Calculated results with some random noise added

* monoclinic HfO2, F_O-Ti_Hf pair: approximate HSE06 0/-1 charge-state transition energy above the VBM 5.09 eV
* wurtzite AlN in P63mc, Be substituting for Al adjacent to the Li-on-Al substitution: approximate HSE06 position of the 0/-1 level above the VBM 0.93 eV